ML-r2SCAN+U predicts that LiMnNbO4 [Cmcm] has a Debye temperature of the mean phonon frequency of 683 K.

ML-r2SCAN gives O4Sr2Zr [Pbca, No. 61] a Debye temperature of the mean phonon frequency of 542 K.

ML-r2SCAN gives CuGa [Pm-3m] a Debye temperature of the mean phonon frequency of 247 K.

ML-r2SCAN predicts that NbS4Sc5 [R-3m, No. 166] has a Debye temperature of the mean phonon frequency of 426 K.

ML-r2SCAN predicts that As4Ca3P8Ra [I41md, No. 109] has a Debye temperature of the mean phonon frequency of 401 K.

ML-r2SCAN+U+rVV10 predicts that GaHg5Cl3O5 [P21] has a Debye temperature of the mean phonon frequency of 436 K.

ML-r2SCAN predicts that BaF6Zr [R-3m, No. 166] has a Debye temperature of the mean phonon frequency of 477 K.

ML-r2SCAN+U gives CoGeIrO6 [P-31c, No. 163] a Debye temperature of the mean phonon frequency of 748 K.

ML-r2SCAN+rVV10 gives CdHoKS3 [Cmcm, No. 63] a Debye temperature of the mean phonon frequency of 317 K.

ML-r2SCAN+U gives CoCrO3 [P1, No. 1] a Debye temperature of the mean phonon frequency of 826 K.

ML-r2SCAN+rVV10 predicts that Cu2MoTe4 [I-42m, No. 121] has a Debye temperature of the mean phonon frequency of 258 K.

ML-r2SCAN+U predicts that NaGdCoWO6 [P21] has a Debye temperature of the mean phonon frequency of 640 K.

ML-r2SCAN gives LaO3Rh [R-3, No. 148] a Debye temperature of the mean phonon frequency of 605 K.

ML-r2SCAN+U gives CrVO3 [P1] a Debye temperature of the mean phonon frequency of 777 K.

ML-r2SCAN+U predicts that Fe5MgO24V6 [P-3m1, No. 164] has a Debye temperature of the mean phonon frequency of 744 K.

ML-r2SCAN+U predicts that Ni2O5Y [Cc, No. 9] has a Debye temperature of the mean phonon frequency of 730 K.

ML-r2SCAN+rVV10 predicts that RaAgScTe3 [Cmcm] has a Debye temperature of the mean phonon frequency of 189 K.

ML-r2SCAN gives ordered Ba0.75Ca0.25O [Amm2, No. 38] a Debye temperature of the mean phonon frequency of 360 K.

ML-r2SCAN gives Ba2F2S3Sr [Pnma, No. 62] a Debye temperature of the mean phonon frequency of 327 K.

ML-r2SCAN predicts that BaN4Na3SrTa [Pnnm, No. 58] has a Debye temperature of the mean phonon frequency of 508 K.

ML-r2SCAN predicts that ThSiO4 [P21/c] has a Debye temperature of the mean phonon frequency of 823 K.

ML-r2SCAN gives Ca2O4Pu [C2/m, No. 12] a Debye temperature of the mean phonon frequency of 568 K.

ML-r2SCAN predicts that K2NaAlO3 [Cmme] has a Debye temperature of the mean phonon frequency of 588 K.

ML-r2SCAN gives Co2Hf2Si [Cmmm, No. 65] a Debye temperature of the mean phonon frequency of 352 K.